# Values estimated by a neural network for known or invented materials (not simulated directly)

At the ML-r2SCAN level, amorphous Mg56Si32Sr12 oxynitride with 15% N (remark: a learned potential made the glass) shows a predicted band gap including tail states of 3.20 eV.

At the ML-HSE06 level, amorphous Al0.76Ta0.2Si0.04O1.72 (remark: a learned potential made the glass) shows a predicted band gap including tail states of 5.11 eV.

According to ML-HSE06, amorphous Se0.57Te0.23Si0.13As0.07 (remark: a learned potential made the glass) has a predicted energy gap excluding band tails of 1.96 eV.

According to ML-r2SCAN+D3, amorphous Se0.74Sb0.26 (remark: a learned potential made the glass) has a predicted energy gap excluding band tails of 0.97 eV.

At the ML-HSE06 level, amorphous Sb28Te35Se37 (remark: a learned potential made the glass) shows a predicted energy gap excluding band tails of 1.29 eV.

At the ML-r2SCAN level, amorphous Ta0.45Si0.39Sc0.16O2.15 (remark: a learned potential made the glass) shows a predicted band gap including tail states of 3.89 eV.

According to ML-r2SCAN, amorphous silicon aluminum scandium yttrium oxynitride (Si0.57Al0.24Sc0.12Y0.07O1.087N0.466) (remark: a learned potential made the glass) has a predicted band gap including tail states of 3.31 eV.

At the ML-r2SCAN+D3 level, amorphous Ge34S66 (remark: a learned potential made the glass) shows a predicted energy gap excluding band tails of 2.30 eV.

According to ML-r2SCAN, amorphous As52Al48 oxynitride with 11% N (remark: a learned potential made the glass) has a predicted band gap including tail states of 3.07 eV.

At the ML-HSE06 level, amorphous Si58La28Y14 oxynitride with 38% N (remark: a learned potential made the glass) shows a predicted band gap including tail states of 4.24 eV.

According to ML-r2SCAN, amorphous aluminum silicon scandium oxynitride (Al0.45Si0.28Sc0.27O1.093N0.364) (remark: a learned potential made the glass) has a predicted band gap including tail states of 3.24 eV.

According to ML-r2SCAN+D3, amorphous Se0.45Sb0.4As0.13Si0.02 (remark: a learned potential made the glass) has a predicted energy gap excluding band tails of 1.31 eV.

At the ML-HSE06 level, amorphous silicon tantalum oxynitride (Si0.87Ta0.13O1.451N0.409) (remark: a learned potential made the glass) shows a predicted band gap including tail states of 3.60 eV.

At the ML-HSE06 level, amorphous Se0.51As0.2Te0.2Ge0.09 (remark: a learned potential made the glass) shows a predicted energy gap excluding band tails of 1.94 eV.

At the ML-HSE06 level, amorphous Al0.62Sc0.38Ox (remark: a learned potential made the glass) shows a predicted band gap including tail states of 5.29 eV.

According to ML-HSE06, amorphous germanium aluminum oxynitride (Ge0.63Al0.37O0.965N0.567) (remark: a learned potential made the glass) has a predicted band gap including tail states of 3.65 eV.

At the ML-r2SCAN level, amorphous Si56Sr44 oxide (remark: a learned potential made the glass) shows a predicted band gap including tail states of 4.28 eV.

At the ML-r2SCAN level, amorphous Si76Rh15Ti9 oxide (remark: a learned potential made the glass) shows a predicted band gap including tail states of 3.32 eV.

At the ML-HSE06 level, amorphous Al56Si20Sr13La11 oxide (remark: a learned potential made the glass) shows a predicted band gap including tail states of 5.38 eV.

At the ML-HSE06 level, amorphous As0.46Se0.4Ga0.14 (remark: a learned potential made the glass) shows a predicted energy gap excluding band tails of 1.92 eV.

At the ML-HSE06 level, amorphous Si69Al17Sr14 oxide (remark: a learned potential made the glass) shows a predicted band gap including tail states of 5.61 eV.

According to ML-r2SCAN+D3, amorphous As0.31S0.27F0.26Ga0.16 (remark: a learned potential made the glass) has a predicted energy gap excluding band tails of 1.97 eV.

At the ML-r2SCAN+D3 level, amorphous Te0.71Ge0.15Ga0.14 (remark: a learned potential made the glass) shows a predicted energy gap excluding band tails of 0.95 eV.

According to ML-r2SCAN, amorphous Si84Sr16 oxynitride with 18% N (remark: a learned potential made the glass) has a predicted band gap including tail states of 3.63 eV.